Estimates, from a fitted model

Al2Si3S2    ML-estimated melting point    1600 K